Neural-network predictions for known or invented materials.

1. C10H24BrN2NaO5 (C2, #5): ML-r2SCAN+rVV10 hole effective mass 15 m_e
2. Ca2MgAsP (Cmc21, #36): ML-r2SCAN+rVV10 hole effective mass 0.7 m_e
3. CsCuSb2Se4·H2O (Pnma): ML-r2SCAN meta-GGA hole effective mass 1.4 m_e
4. TlMoO4·H2O (P-1, #2): ML-r2SCAN meta-GGA hole effective mass 4 m_e
5. KRb3Na4Zr4Te3Se9 (R3c, #161): ML-r2SCAN+rVV10 hole effective mass 0.7 m_e
6. Cs2KCo(CN)6 (P21/c, #14): ML-r2SCAN meta-GGA hole effective mass 20 m_e
7. SrZn(SeO3)2 (C2/c, #15): ML-r2SCAN meta-GGA hole effective mass 5 m_e
8. Pa2GeH2Cl6F6 (P-1, #2): ML-r2SCAN+rVV10 hole effective mass 6 m_e
9. HfZrAg4Te2Se12 (P-1): ML-r2SCAN meta-GGA hole effective mass 0.7 m_e
10. Cs10EuIn3BiSb6 (Pmmn, #59): ML-r2SCAN+rVV10 hole effective mass 12 m_e
11. CaGaSnRhO6 (P-1, #2): ML-r2SCAN meta-GGA hole effective mass 5 m_e
12. CaMnSnO4 (Imma): ML-r2SCAN+U hole effective mass 4 m_e
13. lanthanum manganese indium selenide LaMnInSe3 (P21/m, #11): ML-r2SCAN+rVV10 hole effective mass 1.1 m_e
14. cadmium platinum fluoride CdPtF6 (C2/m, #12): ML-r2SCAN+rVV10 hole effective mass 4 m_e
15. bismuth indium selenide BiIn2Se4 (C2/m, #12): ML-HSE06 + spin-orbit coupling hole effective mass 0.6 m_e
16. InZrSbO6 (P21/c): ML-r2SCAN+rVV10 hole effective mass 4 m_e